Surrogate-model predictions for materials that may not exist:

[ML-DFT-r2SCAN] Ba₃Co₂O₇ [Ccce, #68]: ionic dielectric constant = 15